Neural-network predictions for possibly hypothetical materials (not first-principles results):

Crystal & Symmetry & System & Theory & Remark & Result \\
\hline
ZrHf2S & Cc & - & ML-r2SCAN & - & room-temperature resistivity 90 uOhm cm \\
SnHgCu2Te3S & Cm & - & ML-r2SCAN+rVV10 & - & estimated band gap 0.00 eV \\
Sn4V6Zr & R-3m & - & ML-r2SCAN & - & plasma frequency 2.06 eV \\
W7NbS16 & P-6m2 & (0001) surface plane & ML-r2SCAN+rVV10 & - & surface energy per unit area 0.17 J m⁻² \\
RhSn on amorphous Al2O3 & - & - & ML-r2SCAN & a learned potential made the glass & unrelaxed W_sep 0.46 J m⁻² \\
CdLiKBr4 & Imma & migration of the Li interstitial, ion charge: 1, path: the easiest & ML-HSE06 on a learned potential's paths & - & barrier height for migration 0.11 eV \\
ordered Zr0.5Ti0.5Ru3C4 & R-3m & - & ML-r2SCAN & - & shear modulus 168 GPa \\
amorphous Ti0.54Si0.46O1.021N0.653 & - & - & ML-r2SCAN & a learned potential made the glass & low-frequency dielectric constant 16.2 \\
V5Cs3O14 & P-1 & temperature: 300 & ML-r2SCAN+rVV10 & - & average lattice thermal conductivity κL at 300 K without isotope scattering (Boltzmann transport equation, r2SCAN) 0.72 W/m·K \\
SrSiN2 & P21/c & Se replacing N (SeN) & ML-HSE06 & further charges may be stable & trap level Et − Ev (0/−1) 3.17 eV \\
La4ScNb6Sb3O24 & P-31c & - & ML-r2SCAN+U+rVV10 & - & B0 101 GPa \\
Sn3Ta5B & P63/mcm & - & ML-r2SCAN & without LO-TO splitting & top zone-centre optical mode 569 cm^-1 \\